Predictions of a model fitted to DFT for known or invented materials (not first-principles results):

ML-HSE run on TiNb3O6 in R-3, Cl on O's site (remark: further charges may be stable) finished: (0/+) CTL above the VBM = 1.06 eV
ML-r2SCAN+rVV10 with HSE06 band edges run on NaDySe2 in R-3m, Sc_Dy (remark: further charges may be stable; 4f levels left out) finished: (0/+) CTL above the VBM = 0.01 eV